ML estimates for materials that may not exist (not first-principles results)

Calculations on PbS2 [P63/mmc] with ML-r²SCAN+rVV10 yield a hole effective mass of 0.8 m₀.